Surrogate-model predictions

Within ML-estimated HSE06, interstitial Cu next to interstitial O in β-Ga2O3 is found to have an energy released by the reaction Cu_i(+1) + O_i(-2) → Cu_i–O_i(-1) of 1.46 eV.
Within ML-estimated HSE06, the Al-on-Ga substitution as a nearest neighbour of La at a site normally held by In in InGaZnO4 in P2/m (an ordered alloy) is found to have a pair binding energy (Al_Ga(0) + La_In(+1) → Al_Ga–La_In(+1)) of 0.04 eV.